Compound	Space group	Case	Functional	Remark	Result
amorphous Al2Hf2O7 on GaAs	-	-	ML-r2SCAN with hybrid band edges	a learned potential made the glass; this method failed a lab check	conduction band offset (CBO, Al2Hf2O7 relative to GaAs) 2.30 eV
a-Al17.8Ti14.2Si4.4O63.7	-	-	ML-r2SCAN+rVV10	a learned potential made the glass	E-modulus 128 GPa
Mo1 O3 Sr1(10-1) surface	C2/c	-	ML-RPBE	-	DFT-RPBE adsorption energy E_ads of Cl -1.97 eV
Al27 Pt9 Sc4	P-1	-	ML-r2SCAN meta-GGA	-	estimated VBM–CBM gap 0.00 eV
Bi7 I1 La7 O32 Y1	P1	-	ML-r2SCAN meta-GGA	-	shear modulus of elasticity 46.7 GPa
Mg2Zn3Ga4Ag	P4/mmm	-	ML-r2SCAN meta-GGA	-	bulk modulus 69 GPa
Ba1 Cd1 S2(100) surface	Pnma	from the bulk band edges	ML-r2SCAN+rVV10	-	VBM depth below vacuum 5.79 eV
CaAu2Br8	I422	-	ML-HSE06 hybrid DFT	-	ion-clamped dielectric constant 4.30